Rough figures, taken from calculations and perturbed at random.

This section concerns migration of the Al interstitial in zinc blende GaAs (singly positive), whose three-dimensional migration energy in approximate DFT (r2SCAN) is 1.48 eV.
As for migration of the Zn interstitial in diamond-cubic C (net charge 0) (remark: At the lowest form the closed shell isn't the lowest electronic state; In r2SCAN, at the lowest form, the triplet lies only -0.04 eV from the closed shell before it relaxes, and no path was calculated in it), the ΔEm ([1 0 -1] direction) with approximate DFT (r2SCAN) comes out at 1.9 eV.
With the approximate DFT (r2SCAN) functional, the three-dimensional migration energy for migration of the Cr(Ru)–v(Ru) pair in hcp Ru works out to about 2.20 eV.
In this work, the three-dimensional migration energy for migration of the Br interstitial in zinc blende GaAs (singly positive) at the approximate hybrid DFT (HSE06) level is about 1.2 eV.
Approximate hybrid DFT (HSE06) predicts the three-dimensional migration energy for migration of the vanadium interstitial in zinc blende GaP (net charge 0, unpaired electrons: 5) to be about 0.7 eV.
The predicted three-dimensional migration energy for migration of the Sn interstitial in 3C-SiC (net charge +4), using approximate hybrid DFT (HSE06), is 4.80 eV.
With approximate DFT (r2SCAN), the three-dimensional migration energy for N migration by the interstitial mechanism in GeO2 (P42/mnm, rutile, charge -1) is 2.12 eV.
The approximate DFT (r2SCAN) data give the three-dimensional migration energy for vacancy-mediated vanadium diffusion on the Ru sublattice in hcp Ru as 1.9 eV.
For Ti migration by the interstitial mechanism in YOF (R-3m, rhombohedral, charge +2, unpaired electrons: 2) (remark: 1 of the search's elastic bands or relaxations gave no result, which could hide a lower path; r2SCAN's barrier changed by +0.44 eV from the smaller supercell to the larger, so it may not be converged in the cell's size; In r2SCAN the search met a form with two or more host atoms on other elements' sites, 3.8 eV under the path's top), the migration barrier in the (0 0 1) plane at the approximate hybrid DFT (HSE06) level of theory is about 4.59 eV.
In this work, the three-dimensional migration energy for migration of the Zn interstitial in diamond-cubic Si (net charge 0) at the approximate DFT (r2SCAN) level is about 0.9 eV.
Going by approximate DFT (r2SCAN), the three-dimensional migration energy for migration of the Ni interstitial in zinc blende ZnS (net charge 0) should be 0.0 eV.
Within approximate hybrid DFT (HSE06), the three-dimensional migration energy for migration of the Ca(B)–v(B) pair in zinc blende BN (net charge -4) comes to about 3.71 eV.
